Estimated by a model fitted to DFT

zinc-blende GaAs, fluorine replacing an arsenic atom paired with sulfur in place of one arsenic atom | ML-HSE06 | energy lowering upon pairing, F_As(+2) + S_As(+1) → F_As–S_As(+3) -0.31 eV
bulk 2H-MoS2, Nb_Mo-Cu_i pair | surrogate HSE06 | binding energy (Fermi level at mid-gap) 0.51 eV
baddeleyite (ZrO2), Ba on Zr's site next to Ta on Zr's site | estimated HSE06 | binding energy for Ba_Zr(0) + Ta_Zr(+1) → Ba_Zr–Ta_Zr(+1) 0.22 eV
anatase TiO2, complex of F substituting for O and a single Mg atom replacing Ti at nearest-neighbour separation | ML-predicted HSE06 | binding energy associated with F_O(+1) + Mg_Ti(0) → F_O–Mg_Ti(+1) 0.37 eV